indium-germanium glass (86 at.% In and 14 at.% Ge) / ML-r²SCAN+rVV10 (remark: a learned potential made the glass) / formation energy 0.0 eV/atom
Nb2Te4O13 (space group Pc) / ML-r2SCAN / hole mass 4 m_e